ML estimates:

When Al2HfS5 (P21/m) is calculated with ML-r2SCAN+rVV10, the E_f is -1.4 eV atom⁻¹.